NiSi$_{2}$(111)–1L-HfS$_{2}$ interface / ML-r2SCAN+rVV10 with HSE06 band edges (remark: this method failed a lab check) / Φ$_{Bn}$: 0.35 eV
Tl$_{3}$PaSn$_{2}$S$_{6}$ in C2/m / ML-r2SCAN+rVV10 / m$_{e}$*: 10.8 mₑ
Ba6Pd5 in I4/mmm, (103) surface / ML-r²SCAN / vacuum work function: 2.22 eV
GeSi$_{2}$S$_{6}$ in Fdd2, (010) slab / ML-r2SCAN+rVV10 / valence band maximum below the vacuum level: 6.27 eV